# Values estimated by a neural network for known or invented materials

Calculations on trigonal Li₂HoYTe₄ (P3m1) with ML-r²SCAN+rVV10 yield a hole effective mass of 0.56 m₀. Calculations on monoclinic SrPuN₃ (C2/m) with ML-r2SCAN meta-GGA yield a hole effective mass of 1.73 m₀. With ML-r2SCAN meta-GGA, we obtain for Na5Hf4Bi4Au3O19 (P21/m) a hole effective mass of 1.62 m₀. With ML-r2SCAN meta-GGA, we obtain for orthorhombic Fr₄NaLi₃HfZr₃F₂₄ (Pbcn) a hole effective mass of 31.7 m₀. With ML-r2SCAN meta-GGA, we obtain for rhombohedral Ca₂ScAlSe₅ (R3̄c) a hole effective mass of 0.87 m₀. With ML-r2SCAN meta-GGA, we obtain for SrZnS2 (Pnma) a hole effective mass of 1.02 m₀. Calculations on Zr(SeO3)2 (P-3m1) with ML-r²SCAN+rVV10 yield a hole effective mass of 2.32 m₀. Calculations on monoclinic Ba₂PuPoO₆ (C2/m) with ML-r2SCAN meta-GGA yield a hole effective mass of 1.65 m₀. With ML-r²SCAN+U, we obtain for rhombohedral CrNiAsPbO₆ (R3) a hole effective mass of 4.1 m₀. With ML-r²SCAN+rVV10, we obtain for orthorhombic Rb₄H₂SeSI₂ (I2₁2₁2₁) a hole effective mass of 5.8 m₀. Calculations on monoclinic NH₄LuCl₄ (C2) with ML-r²SCAN+rVV10 yield a hole effective mass of 3.5 m₀. Calculations on tetragonal Ce₃AlVS₇ (P4̄) with ML-r2SCAN meta-GGA yield a hole effective mass of 19.6 m₀.